{"formula": "V4AlSiC2", "sg": "P-6m2, no. 187", "xc": "ML-DFT-r2SCAN", "second-order elastic constant C11 [GPa]": 354}
{"formula": "YSc2NiV2Al3", "sg": "Amm2, no. 38", "xc": "ML-DFT-r2SCAN", "volume-specific absorption cross-section σ_abs/V of a small sphere in H₂O (700–1350 nm) [μm²/μm³]": 4.6}
{"formula": "HgB2Se4", "sg": "I-4, no. 82", "xc": "ML-HSEsol", "predicted minimum vertical gap between the valence and conduction bands [eV]": 2.4}
{"formula": "BaTc2Al", "sg": "I-4, no. 82", "xc": "ML-DFT-r2SCAN", "volume-specific absorption cross-section σ_abs/V of a small sphere in H₂O (400–700 nm) [μm²/μm³]": 12}
{"formula": "Ga6C3S2", "sg": "C2/m, no. 12", "xc": "ML-DFT-r2SCAN", "second-order elastic constant C12 [GPa]": 52}
{"formula": "Y2Ti2Nb2V3Ga6", "sg": "Immm, no. 71", "xc": "ML-DFT-r2SCAN", "predicted band gap with SOC [eV]": 0.0}
{"formula": "LaRh", "sg": "Cmcm, no. 63", "xc": "ML-DFT-r2SCAN", "Re εr at 633 nm wavelength": 1}
{"formula": "Sr3Nb2O8", "sg": "R-3m, no. 166", "xc": "ML-GW (G₀W₀@r2SCAN)", "predicted band gap with SOC [eV]": 6.7}
{"formula": "SrYPd10", "sg": "Pmmm, no. 47", "xc": "ML-DFT-r2SCAN", "ε2^inter(2 eV)": 18}
{"formula": "PdAu2Zn2", "sg": "R-3m", "xc": "ML-DFT-r2SCAN", "Fermi velocity vF (rms) [×10⁵ m/s]": 11}
{"formula": "LaGdN2", "sg": "R-3m, no. 166", "xc": "ML-DFT-r2SCAN", "maximum local moment m_max [μB]": 7}
{"formula": "NaCu3Ni4O12", "sg": "Im-3, no. 204", "xc": "ML-DFT-r2SCAN", "FM stabilisation energy against the most favourable competing order [meV per magnetic atom]": 18}
{"formula": "Ta4WMo", "sg": "P4/mmm, no. 123", "xc": "ML-DFT-r2SCAN", "reflectance (λ = 633 nm) [%]": 53}
{"formula": "YAgSb2", "sg": "P4/nmm, no. 129", "xc": "ML-DFT-r2SCAN", "average interband ε₂ between 800 and 2500 nm": 16}
{"formula": "rhombohedral SrSn2As2(0001) on top of hexagonal LiPd(10-10)", "xc": "ML-r2SCAN+rVV10", "contact potential difference (CPD) [eV]": -0.9}
{"formula": "TiVO4", "sg": "C2/m, no. 12", "xc": "ML-PBEsol+U", "frequency of the highest polar LO mode [1/cm]": 991}
{"formula": "Cu2Ga2TeS3", "sg": "C2", "xc": "ML-DFT-r2SCAN", "ionic dielectric constant": 2.5}
{"formula": "InSiTe", "sg": "R-3m", "xc": "ML-r2SCAN+rVV10", "c-axis hole effective mass [mₑ]": 0.13}
{"formula": "TaNb5C6", "sg": "C2/m, no. 12", "case": "neutral vacancy on the C sublattice", "xc": "ML-DFT-PBEsol", "change in net magnetic moment per vacancy [μB]": 0.00}
{"formula": "SrYAlSe4", "sg": "P21/m, no. 11", "xc": "ML-r2SCAN+rVV10", "speed of sound (longitudinal) [km/s]": 3.9}
{"formula": "Ce2Ag15Al2", "sg": "R-3m, no. 166", "xc": "ML-DFT-r2SCAN", "net magnetization [μB per atom]": 0.00}
{"formula": "TiFeO4", "sg": "P21/c", "xc": "ML-r2SCAN+U", "d ln M/d ln V": 0.4}
{"formula": "LiNbO3", "sg": "Pca21", "case": "at 300 K", "xc": "ML-DFT-r2SCAN", "percentage share of four-phonon interactions in the scattering of heat-conducting phonons": 7}
{"formula": "TlAgHfTe3", "sg": "P21/m", "xc": "ML-r2SCAN+rVV10", "cohesive energy of the solid [eV per atom]": 3.9}